# ML estimates for materials that may not exist (not calculations)

With an ML model of the study of adsorption in HSE06+D4 (starting from r2SCAN's structures), we obtain for the (100) surface of FeRh2S4 in Fd-3m a H* adsorption energy ΔE$_{ads}$ (hybrid DFT, HSE06+D4) of -0.47 eV. With ML-r2SCAN+rVV10, we obtain for K$_4$BeSb$_2$ in R$\bar{3}$m, #166 a mean linear CTE at room temperature of 26.3 ×10⁻⁶ K⁻¹.